Surrogate-model predictions

| crystal | method | remark | W_sep [J/m2] |
|---|---|---|---|
| Cu2SnTe3(101)/Co2Al9(101) stack | ML-r2SCAN+rVV10 | - | 1.66 |
| SrTa2O6(100)/LaTaO4(100) stack | ML-r2SCAN+rVV10 | - | 1.35 |
| ZrOS(110)/MgSe(100) stack | ML-r2SCAN+rVV10 | - | 0.69 |
| CdZnTe2(100) [zincblende (110)]/rhombohedral MoS2(0001) stack | ML-r2SCAN+rVV10 | - | 0.22 |
| LaSn3(100)/BaF2(110) stack | ML-r2SCAN+rVV10 | this method failed a lab check: work of separation | 0.65 |
| LaTe(100)/SnO2(100) stack | ML-r2SCAN+rVV10 | this method failed a lab check: work of separation | 2.6 |
| P63/mmc Ru(10-10) on C2/c YNbO4(010) | ML-r2SCAN+rVV10 | this method failed a lab check: work of separation | 1.16 |
| α-MoB-type MoB(110)–Co(0001) interface | ML-r2SCAN+rVV10 | this method has passed no lab check, and failed one on pairs that react | 4.13 |
| I4/mcm CuAl2(110) on Fm-3m Th(111) | ML-r2SCAN+rVV10 | - | 2.71 |
| Mo2C(101)/BiPO4(0001) stack | ML-r2SCAN+rVV10 | this method failed a lab check: work of separation | 2.06 |
| CdO(100)/RuSi(100) stack | ML-r2SCAN+rVV10 | - | 2.16 |
| Fd-3m MgIn2S4(100) on Ibam SiS2(010) | ML-r2SCAN+rVV10 | - | 0.2 |
| BaO-terminated cubic perovskite-type BaZrO3(001)–Pb(001) interface | ML-r2SCAN+rVV10 | this method failed a lab check: a work of adhesion's change between two substrates | 0.49 |
| Fd-3m LaNi2(111) on R-3m Al4C3(0001) | ML-r2SCAN+rVV10 | this method failed a lab check: work of separation | 1.68 |
| TbAs(100)/Tc(0001) stack | ML-r2SCAN+rVV10 | - | 2.49 |
| molybdenum disilicide-type MoSi2(001)–Mo(110) interface | ML-r2SCAN+rVV10 | this method has passed no lab check, and failed one on pairs that react | 4.68 |
| Pt2Ge(11-21)/Bi2Te2Se(0001) stack | ML-r2SCAN+rVV10 | this method failed a lab check: work of separation | 0.81 |
| Ta2N(11-2-1)/Te(10-10) stack | ML-r2SCAN+rVV10 | this method failed a lab check: work of separation | 2.59 |
| SrCaSi(001)/Zn2PN3(100) stack | ML-r2SCAN+rVV10 | - | 1.41 |
| Ni3S2(10-11)/Ti2AlN(0001) stack | ML-r2SCAN+rVV10 | - | 3.79 |
| CoAl2O4(110)/Sb2Se3(100) stack | ML-r2SCAN+rVV10 | - | 0.8 |
| Zr3AlN(001)/AgAlS2(101) stack | ML-r2SCAN+rVV10 | this method failed a lab check: work of separation | 2.17 |
| Cu(111)/InF3(11-20) stack | ML-r2SCAN+rVV10 | this method failed a lab check: work of separation | 0.63 |
| ThN(111)/YbIn(111) stack | ML-r2SCAN+rVV10 | - | 2.01 |